Surrogate-model predictions

θ-Al2O3, complex of an interstitial H atom and Si substituting for O at nearest-neighbour separation; surrogate HSE06 (remark: shallow levels aren't counted); transition level below conduction band (+5/+3): 5.38 eV
cubic diamond (C), Si-on-C substitution in the first coordination shell of Pd substituting for C; estimated HSE06; complex binding energy for total charge +2: 0.31 eV